## Ta₃Al₃CrCu₂IrPd₂ (Amm2)
ML-r²SCAN results
shear modulus: 90 GPa

## titanium nitride (100)/ML molybdenum disulfide contact
ML-r²SCAN+rVV10 results
unrelaxed work of separation: 0.78 J/m²

## Au₅Se₄ (Pmmm)
ML-r²SCAN results
bulk modulus: 49.4 GPa

## TiIr4O10 (P-1)
ML-r²SCAN results
electronic permittivity: 16.0

## Sr₂Pd₁₂Sn₇ (P6̄)
ML-PBEsol results
predicted band gap: 0.00 eV

## interface of La₀.₅Bi₀.₅Sc₀.₇₅In₀.₂₅O₃ with BaSn₀.₂₅Ti₀.₇₅O₃ (substrate: SrZr₀.₇₅Sn₀.₂₅O₃(001))
an ML model of a dielectric-dependent hybrid + SOC results
remark: this method failed a lab check
electron barrier from the first layer into the second: -1.24 eV

## KAlCr₂O₈ (P3̄m1)
ML-r²SCAN results
static dielectric constant: 6.9

## Y₃MnInS₇ (P6₃)
ML-GW (G0W0@HSE06) results
predicted band gap: 3.11 eV

## Fd-3m Ge(100) on Fd-3m ZnGa2O4(110)
ML-r²SCAN+rVV10 results
remark: this method failed a lab check
work of separation: 1.34 J/m²

## PbHfO3/SrHf0.5Sn0.5O3 on NaTa0.75Nb0.25O3(001)
an ML model of a dielectric-dependent hybrid + SOC results
remark: this method failed a lab check
electron barrier from the first layer into the second: 2.45 eV

## trigonal tantalum hemicarbide (0001)/cubic SiC₂N₄(111)
ML-r²SCAN+rVV10 with HSE06 band edges results
remark: this method failed a lab check
electron barrier: 2.91 eV

## Mg₂Ge₂As₃P (C2), at 300 K
ML-r²SCAN+rVV10 results
isotopically pure lattice thermal conductivity: 14.6 W/(m K)

## interface of indium phosphide with In₀.₁₂₅Al₀.₈₁₂₅Ga₀.₀₆₂₅As₀.₃₇₅P₀.₆₂₅ (substrate: GaAs(001))
ML-HSE06 + SOC results
remark: this method failed a lab check
electron barrier from the first layer into the second: 0.17 eV

## IrHg₂ (Cmmm)
ML-r²SCAN, quasi-harmonic to first order results
mean linear thermal expansion at 300 K by r2SCAN: 16.9 10⁻⁶/K

## Sc4FeB4Pt10W (Cmmm), (110) surface
ML-r²SCAN results
surface energy: 1.98 J/m²

## (110) Tl₂HgSnTe₄ surface (I4̄2m)
ML-r²SCAN results
ionization energy: 4.56 eV